Calculated results with some random noise added

Crystal & Space group & Case & Functional & Remark & Result \\
\hline
hafnon (HfSiO$_4$) & - & pair made of a vacant oxygen site and hydrogen in an interstitial position & approximate DFT-HSE06 & - & complex binding energy (neutral defects, positive = bound) 2.06 eV \\
α-Al2O3 & R-3c & Ga on Al's site next to Ga on Al's site & approximate DFT-HSE06 & - & complex binding energy ($\mathrm{Ga_{Al}}^{0}$ + $\mathrm{Ga_{Al}}^{1+}$ ⇌ ($\mathrm{Ga_{Al}}$-$\mathrm{Ga_{Al}}$)$^{1+}$, positive = bound) 0.2 eV \\
monoclinic HfO$_2$ & P2$_1$/c & pair made of barium replacing hafnium and tantalum replacing hafnium & approximate DFT-HSE06 & the host may rearrange around Ba_Hf–Ta_Hf(+2); a lower state of Ba_Hf–Ta_Hf(+2) may be missing; the host may rearrange around Ba_Hf(+1); a lower state of Ba_Hf(+1) may be missing & complex binding energy ($\mathrm{Ba_{Hf}}^{1+}$ + $\mathrm{Ta_{Hf}}^{1+}$ ⇌ ($\mathrm{Ba_{Hf}}$-$\mathrm{Ta_{Hf}}$)$^{2+}$, positive = bound) 0.09 eV \\
zinc-blende BN & - & pair made of oxygen replacing nitrogen and sulfur replacing nitrogen & approximate DFT-HSE06 & - & complex binding energy ($\mathrm{O_{N}}^{1-}$ + $\mathrm{S_{N}}^{1+}$ ⇌ ($\mathrm{O_{N}}$-$\mathrm{S_{N}}$)$^{0}$, positive = bound) 1.49 eV \\
β-Si$_3$N$_4$ & - & pair made of germanium replacing silicon and a vacant silicon site & approximate DFT-HSE06 & Ge_Si–v_Si can rearrange into a lower defect; v_Si can rearrange into a lower defect & complex binding energy ($\mathrm{Ge_{Si}}^{0}$ + $\mathrm{Va_{Si}}^{0}$ ⇌ ($\mathrm{Ge_{Si}}$-$\mathrm{Va_{Si}}$)$^{0}$, positive = bound) -0.18 eV \\
diamond cubic Si & Fd-3m & Ga on Si's site next to interstitial Ni & approximate DFT-HSE06 & - & complex binding energy ($\mathrm{Ga_{Si}}^{1-}$ + $\mathrm{Ni_{i}}^{0}$ + h⁺ ⇌ ($\mathrm{Ga_{Si}}$-$\mathrm{Ni_{i}}$)$^{0}$, positive = bound) 0.76 eV \\
4H-SiC & P63mc & C on Si's site next to P on Si's site & approximate DFT-HSE06 & - & complex binding energy (E$_F$ at midgap, positive = bound) -0.06 eV \\
GaN & - & pair made of aluminum replacing gallium and a vacant nitrogen site & approximate DFT-HSE06 & - & complex binding energy ($\mathrm{Al_{Ga}}^{0}$ + $\mathrm{Va_{N}}^{3+}$ ⇌ ($\mathrm{Al_{Ga}}$-$\mathrm{Va_{N}}$)$^{3+}$, positive = bound) 0.05 eV \\
rhombohedral LaAlO$_3$ & R$\bar{3}$c & pair made of calcium replacing lanthanum and fluorine replacing oxygen & approximate DFT-HSE06 & - & complex binding energy ($\mathrm{Ca_{La}}^{1-}$ + $\mathrm{F_{O}}^{1+}$ ⇌ ($\mathrm{Ca_{La}}$-$\mathrm{F_{O}}$)$^{0}$, positive = bound) 0.11 eV \\
rutile GeO$_2$ & P4$_2$/mnm & pair made of arsenic replacing germanium and nitrogen replacing oxygen & approximate DFT-HSE06 & - & complex binding energy ($\mathrm{As_{Ge}}^{1+}$ + $\mathrm{N_{O}}^{0}$ ⇌ ($\mathrm{As_{Ge}}$-$\mathrm{N_{O}}$)$^{1+}$, positive = bound) 0.39 eV \\
MgO & - & pair made of scandium replacing magnesium and scandium replacing magnesium & approximate DFT-HSE06 & - & complex binding energy (neutral defects, positive = bound) 0.62 eV \\
ZrSiO$_4$ & I4$_1$/amd & pair made of lanthanum replacing zirconium and hydrogen in an interstitial position & approximate DFT-HSE06 & - & complex binding energy (E$_F$ at midgap, positive = bound) 0.55 eV \\
AlAs & - & pair made of oxygen replacing arsenic and hydrogen in an interstitial position & approximate DFT-HSE06 & - & complex binding energy (neutral defects, positive = bound) 2.41 eV \\
ZnO & - & pair made of silver replacing zinc and a vacant zinc site & approximate DFT-HSE06 & - & complex binding energy (neutral defects, positive = bound) 1.33 eV \\
zinc-blende GaAs & F-43m & Si on Ga's site next to a vacancy of Ga & approximate DFT-HSE06 & v_Ga can rearrange into a lower defect & complex binding energy (neutral defects, positive = bound) 0.97 eV \\
cubic Sc$_2$O$_3$ & - & pair made of aluminum replacing scandium and fluorine replacing oxygen & approximate DFT-HSE06 & - & complex binding energy ($\mathrm{Al_{Sc}}^{0}$ + $\mathrm{F_{O}}^{1+}$ ⇌ ($\mathrm{Al_{Sc}}$-$\mathrm{F_{O}}$)$^{1+}$, positive = bound) 0.35 eV \\
C & Fd-3m & B on C's site next to Sn on C's site & approximate DFT-HSE06 & - & complex binding energy (neutral defects, positive = bound) 1.76 eV \\
baddeleyite (ZrO$_2$) & - & pair made of calcium replacing zirconium and germanium replacing zirconium & approximate DFT-HSE06 & the host may rearrange around Ca_Zr–Ge_Zr(0); the host may rearrange around Ca_Zr(0) & complex binding energy ($\mathrm{Ca_{Zr}}^{0}$ + $\mathrm{Ge_{Zr}}^{0}$ ⇌ ($\mathrm{Ca_{Zr}}$-$\mathrm{Ge_{Zr}}$)$^{0}$, positive = bound) 0.96 eV \\
HfZrO$_4$ & Pc & pair made of lanthanum replacing hafnium and nitrogen replacing oxygen, an ordered alloy & approximate DFT-HSE06 & - & complex binding energy ($\mathrm{La_{Hf}}^{1-}$ + $\mathrm{N_{O}}^{1+}$ ⇌ ($\mathrm{La_{Hf}}$-$\mathrm{N_{O}}$)$^{0}$, positive = bound) -0.08 eV \\
InP & - & pair made of tin replacing indium and a vacant indium site & approximate DFT-HSE06 & Sn_In–v_In(+1) can rearrange into a lower defect; Sn_In–v_In can rearrange into a lower defect; v_In(0) can rearrange into a lower defect; the host may rearrange around v_In(0); v_In can rearrange into a lower defect & complex binding energy ($\mathrm{Sn_{In}}^{1+}$ + $\mathrm{Va_{In}}^{0}$ ⇌ ($\mathrm{Sn_{In}}$-$\mathrm{Va_{In}}$)$^{1+}$, positive = bound) -0.32 eV \\
α-quartz SiO$_2$ & - & pair made of arsenic replacing silicon and zirconium replacing silicon & approximate DFT-HSE06 & - & complex binding energy ($\mathrm{As_{Si}}^{1+}$ + $\mathrm{Zr_{Si}}^{0}$ ⇌ ($\mathrm{As_{Si}}$-$\mathrm{Zr_{Si}}$)$^{1+}$, positive = bound) 0.05 eV \\
bixbyite In$_2$O$_3$ & Ia$\bar{3}$ & pair made of carbon replacing oxygen and fluorine replacing oxygen & approximate DFT-HSE06 & C_O–F_O(+7) may not be converged; C_O(+6) may not be converged & complex binding energy (Fermi level at the host's own trapped hole's level, positive = bound) -1.86 eV \\
InGaZnO$_4$ & P2/m & pair made of fluorine replacing oxygen and hafnium replacing indium, an ordered alloy & approximate DFT-HSE06 & - & complex binding energy (E$_F$ at the VBM, positive = bound) 0.19 eV \\
beta-Ga$_2$O$_3$ & C2/m & pair made of calcium replacing gallium and chlorine replacing oxygen & approximate DFT-HSE06 & - & complex binding energy ($\mathrm{Ca_{Ga}}^{1+}$ + $\mathrm{Cl_{O}}^{1+}$ ⇌ ($\mathrm{Ca_{Ga}}$-$\mathrm{Cl_{O}}$)$^{2+}$, positive = bound) 0.44 eV \\